Properties predicted by machine learning for known or invented materials.

the CrB/ZnO (000-1) interface was studied in ML-r2SCAN with HSE06 band edges (remark: this method failed a lab check), where its n-type Schottky barrier equals -0.30 eV.